compound	symmetry	case	theory	remark	result
rhombohedral Ca3Mn7Al2	R-3m, #166	-	ML-r2SCAN	-	Pugh ratio (K/G) 1.3
Al3Ga5Fe2S15	P2/c	-	ML-r2SCAN+SOC	-	valence-band spin splitting 0.0 meV
orthorhombic Ta4Te3Os3O22	Ccce, #68	-	ML-HSE06	-	estimated minimum vertical gap between the valence and conduction bands 2.0 eV
cubic LaTe(100)/cubic ZrRu(100) stack, coincidence cell 4	-	-	ML-r2SCAN+rVV10	-	contact potential across the interface -1.2 eV
monoclinic ThMn2Ag2Te5	C2/m, #12	-	ML-r2SCAN+rVV10 shifted to the HSE06 gap	-	estimated onset energy in excess of the band gap Eg 0.46 eV
orthorhombic Ba2CdBi2	Ibam, #72	absolute temperature 300 K	ML-r2SCAN+rVV10	-	Λ_median of heat-carrying phonons 23 nm
monoclinic CsRb2KF4	P2/m, #10	-	ML-r2SCAN+rVV10 shifted to the HSE06 gap	-	direct absorption onset at α = 10 μm⁻¹ 8.6 eV
tetragonal ordered Zr0.5Ti0.5Pd3	P4/mmm, #123	-	ML-r2SCAN	-	imaginary dielectric function ε2 (interband only) at 1.5 eV 34
monoclinic Na2CdSiSe4	Pc, #7	-	ML-r2SCAN+rVV10 shifted to the HSE06 gap	-	long-wavelength refractive index 2.2
tetragonal MgZn5Ga	P4/mmm, #123	-	ML-r2SCAN	-	VLT (10 nm film) 13 %
TiP4O12	C2/c	-	ML-r2SCAN	-	elastic stiffness constant C66 34 GPa
RbMnCr2O8	P-1	-	ML-r2SCAN+U	-	compressional wave velocity 4.0 km s⁻¹
ScTe	P63/mmc	-	ML-r2SCAN+rVV10	-	rms electron group velocity at EF 3.5 ×10⁵ m/s
tetragonal ErY2O4Cl	P4/mmm, #123	-	ML-r2SCAN	-	vibrational free energy at 600 K -83 meV per atom
orthorhombic Sr2MnHfS5	Cmc21, #36	-	ML-r2SCAN+rVV10 and r2SCAN	-	highest polar LO phonon frequency 371 1/cm
triclinic ErNi4Ge	P-1, #2	-	ML-r2SCAN	-	volume per atom 14 A^3/atom
rhombohedral IrTe2F	R3m, #160	-	ML-r2SCAN shifted to the HSE06 gap+SOC	-	index of refraction at 589 nm 4.1
Sc3AlV2Si2	P63/mcm	-	ML-r2SCAN	-	Fermi-level density of states 0.41 per eV per atom
monoclinic monopotassium sulfate	P21/c, #14	-	ML-r2SCAN+SOC	-	valence-band spin splitting 0.0 meV
Sr(111)/Ta2Si(112) interface	-	-	ML-r2SCAN+rVV10	this method failed a lab check	equilibrium contact angle 0 degrees
W2MoAl	Ama2	-	ML-r2SCAN	-	magnetization 0.02 T
triclinic V3Sb(AsO4)6	P1, #1	-	ML-r2SCAN+U	-	mass per unit volume 4.0 g cm⁻³
trigonal Ni8Pt	P-31m, #162	-	ML-r2SCAN+rVV10	-	E(lowest non-FM order) − E(FM) 39 meV per magnetic atom
monoclinic Li2CaPuO4	P2/m, #10	-	ML-r2SCAN shifted to the HSE06 gap	-	estimated onset energy in excess of the band gap Eg 0.20 eV